Rough figures, taken from calculations and perturbed at random

## monoclinic hafnium oxide (space group No. 14), Ca_Hf–F_O center
approximate HSE results
remark: at or just beyond a band edge in HSE06
transition level below conduction band (-1/-2): -0.18 eV